{"formula": "amorphous iron-niobium-chromium-boron (65 at.% Fe, 9 at.% Nb, 5 at.% Cr and 21 at.% B)", "xc": "ML-r2SCAN", "remark": "a learned potential made the glass", "formation energy per atom [eV atom⁻¹]": 0.0}
{"formula": "melt-quenched amorphous Ti25Mg9.9Zr4.8O41.6N18.7", "xc": "ML-r2SCAN+rVV10", "remark": "a learned potential made the glass", "formation energy per atom [eV atom⁻¹]": -2.7}
{"formula": "melt-quenched amorphous antimony-phosphorus-selenium (34 at.% Sb, 3 at.% P and 63 at.% Se)", "xc": "ML-r2SCAN+rVV10", "remark": "a learned potential made the glass", "formation energy per atom [eV atom⁻¹]": -0.2}
{"formula": "melt-quenched amorphous Hf23.9W5.7Ge1.9O68.6", "xc": "ML-r2SCAN+rVV10", "remark": "a learned potential made the glass", "formation energy per atom [eV atom⁻¹]": -3.2}
{"formula": "melt-quenched amorphous niobium-hafnium-silicon (15 at.% Nb, 13 at.% Hf and 72 at.% Si)", "xc": "ML-r2SCAN", "remark": "a learned potential made the glass", "formation energy per atom [eV atom⁻¹]": -0.1}
{"formula": "amorphous Al54Si26La20 oxide", "xc": "ML-r2SCAN+rVV10", "remark": "a learned potential made the glass", "formation energy per atom [eV atom⁻¹]": -3.3}
{"formula": "melt-quenched amorphous tin-germanium-antimony (10 at.% Sn, 53 at.% Ge and 37 at.% Sb)", "xc": "ML-r2SCAN+rVV10", "remark": "a learned potential made the glass", "formation energy per atom [eV atom⁻¹]": 0.1}
{"formula": "melt-quenched amorphous Ta22.7W4.3Mg1.7O71.3", "xc": "ML-r2SCAN+rVV10", "remark": "a learned potential made the glass", "formation energy per atom [eV atom⁻¹]": -2.9}
{"formula": "amorphous Sr71B16Ge13 oxide", "xc": "ML-r2SCAN+rVV10", "remark": "a learned potential made the glass", "formation energy per atom [eV atom⁻¹]": -2.9}
{"formula": "amorphous Ti56Si44 oxide", "xc": "ML-r2SCAN+rVV10", "remark": "a learned potential made the glass", "formation energy per atom [eV atom⁻¹]": -3.1}
{"formula": "melt-quenched amorphous Ga28In6.8La5.2O60", "xc": "ML-r2SCAN+rVV10", "remark": "a learned potential made the glass", "formation energy per atom [eV atom⁻¹]": -2.2}
{"formula": "amorphous iron-zirconium-phosphorus-carbon (69 at.% Fe, 7 at.% Zr, 16 at.% P and 8 at.% C)", "xc": "ML-r2SCAN", "remark": "a learned potential made the glass", "formation energy per atom [eV atom⁻¹]": -0.1}
{"formula": "melt-quenched amorphous gallium-germanium-antimony-selenium (5 at.% Ga, 28 at.% Ge, 20 at.% Sb and 47 at.% Se)", "xc": "ML-r2SCAN+rVV10", "remark": "a learned potential made the glass", "formation energy per atom [eV atom⁻¹]": -0.2}
{"formula": "melt-quenched amorphous W12.2B10.4P7.2O70.2", "xc": "ML-r2SCAN+rVV10", "remark": "a learned potential made the glass", "formation energy per atom [eV atom⁻¹]": -2.3}
{"formula": "amorphous Zr74Mo26 oxide", "xc": "ML-r2SCAN+rVV10", "remark": "a learned potential made the glass", "formation energy per atom [eV atom⁻¹]": -3.2}
{"formula": "melt-quenched amorphous magnesium-tellurium-selenium (14 at.% Mg, 15 at.% Te and 71 at.% Se)", "xc": "ML-r2SCAN+rVV10", "remark": "a learned potential made the glass", "formation energy per atom [eV atom⁻¹]": -0.2}